These calculated values have been blurred a little, so none is exact.

Based on approximate r²SCAN (VASP, relaxed), the change in electron barrier height (ΔΦ_B,n) for Ga substituting for Ge in plane 3 (site 5, 2 Ge and 2 Si neighbors) at the a-Ti0.50(Si,Ge)0.50/Si0.5Ge0.5 interface, wide sample 7 is estimated at about 0.18 eV.
At the approximate HSE06 + SOC level, the change in electron barrier height (ΔΦ_B,n) for the In-for-Ge substitution at plane 4, site 3 (3 Ge + 1 Si coordination) in a-Ti0.50(Si,Ge)0.50-on-Si0.5Ge0.5 contact sample 3 is about 0.35 eV.
Based on approximate r²SCAN (VASP, relaxed), the change in electron barrier height (ΔΦ_B,n) for Sn for Si in plane 1 (site 3, with 4 Ti and 2 Si as neighbours) at a contact of amorphous Ti0.50Si0.50 on Si, sample 7 is estimated at about -0.1 eV.
The approximate r²SCAN (VASP, unrelaxed, k points: 4) data give the change in electron barrier height (ΔΦ_B,n) for sample 2 of Si0.5Ge0.5 contacted by amorphous Ti0.62(Si,Ge)0.38 with the Si atom at site 1 of plane 3 (adjacent to 1 Ge and 3 Si) replaced by P as -0.5 eV.
As for the selenium dopant replacing silicon at site 1 of atomic plane 1 (coordinated by 4 Si) at the interface between silicon and amorphous Ti0.33Si0.67, sample 2, the change in electron barrier height (ΔΦ_B,n) with approximate r²SCAN (VASP, relaxed) comes out at about -0.4 eV.
